# Learned estimates of DFT results for possibly hypothetical materials (not simulated directly)

Compound; Symmetry; Method; Static dielectric constant ε0
Ba3BeTa2O9; P-3m1; ML-r2SCANh; 37.5
Gd₂(C₃H₂O₆)₃·6H₂O; R32, no. 155; ML-r2SCAN+rVV10 and HSE06; 5.04
Ag₂Na₄SbP; Amm2, no. 38; ML-r2SCAN and r2SCAN+rVV10; 15.0
Tb3InO6; P-1; ML-r2SCANh; 13.4
SnAl₂ZnAs₄; Pmn2₁, no. 31; ML-r²SCAN; 12.2
olivine-type ScLiSiO₄; -; ML-r²SCAN; 11.3
Sr4HfP4; P213; ML-r2SCAN and r2SCAN+rVV10; 14.4
VInLa₂O₆; P2₁/c, no. 14; ML-r2SCAN+U and HSE06; 23.5
TiNbO3N; C2/m; ML-r2SCAN+U; 41.3
CsKMn3V3O16; P21; ML-r2SCAN+U, with HSE06's ε∞; 8.4
CuTlPO₄; P2₁, no. 4; ML-r²SCAN; 11.6
ScPb₅KO₁₂; Cm, no. 8; ML-r²SCAN; 16.3
WTa₅Li₅O₁₈; P3, no. 143; ML-r2SCANh; 38.7
SrGe₂B₂O₈; Pnma, no. 62; ML-r²SCAN; 7.3
CrGaCuO₄; Imma, no. 74; ML-r2SCAN+U+rVV10 and HSE06; 12.7
PdSnS4; C2/m; ML-r2SCAN and r2SCAN+rVV10; 16.0
In5Bi6Sb9O30; R3; ML-r2SCAN and r2SCAN+rVV10; 20.3
CaAgVO4; P21/m; ML-r²SCAN; 11.3
Cs2LiTlCl6; P2/m; ML-r2SCAN and r2SCAN+rVV10; 8.7
hemimorphite (Zn₄Si₂O₇(OH)₂·H₂O); -; ML-r²SCAN; 5.60
Mn₂BaP₂; I4/mmm, no. 139; ML-r2SCAN and r2SCAN+rVV10; 20.7
YRbO₂; P6₃/mmc, no. 194; ML-r2SCAN0; 12.4
Ca2N2At; C2/c; ML-r²SCAN; 14.0
MnSrS₂; P2₁/c, no. 14; ML-r²SCAN; 11.4
MnNa₂Se₂; Ibam, no. 72; ML-r2SCAN and r2SCAN+rVV10; 8.5
Mg₂SiN₄; P4̄, no. 81; ML-r²SCAN; 8.4
CeNa₂Sb₂S₆; C2/m, no. 12; ML-r2SCAN and r2SCAN+rVV10; 33.6
ScAgY₄S₈; C2, no. 5; ML-r2SCAN and r2SCAN+rVV10; 15.6
SrAg2F4; C2/m; ML-r²SCAN; 8.8
TbFeAs₂S₈; I4̄m2, no. 119; ML-r2SCAN+U and HSE06; 11.8
Ca2TeCl2; P-3m1; ML-HSEsol; 8.5
Lu₂Ge₂Se₅; P2₁/m, no. 11; ML-r²SCAN; 19.4